Approximate values from a learned model for known or invented materials (not first-principles results):

amorphous 59.1TiO2·27.3ZrO2·13.6B2O3 | ML-r2SCAN (remark: a learned potential made the glass) | static dielectric constant: 20
amorphous Hf63Al19Fe18 oxynitride with 16% N | ML-r2SCAN (remark: a learned potential made the glass) | static dielectric constant: 18
a-Al0.58Si0.38Hf0.04O0.751N0.64 | ML-r2SCAN (remark: a learned potential made the glass) | static dielectric constant: 9
amorphous Al70P17Si13 oxide | ML-r2SCAN (remark: a learned potential made the glass) | static dielectric constant: 6.5
amorphous 85HfO2·15MgO | ML-r2SCAN (remark: a learned potential made the glass) | static dielectric constant: 18
amorphous As48Sn44Si8 oxide | ML-r2SCAN (remark: a learned potential made the glass) | static dielectric constant: 10
amorphous As50Ge32S18 | ML-r2SCAN (remark: a learned potential made the glass) | static dielectric constant: 18
amorphous 67.1ZnO·22In2O3·11MgO | ML-r2SCAN (remark: a learned potential made the glass) | static dielectric constant: 14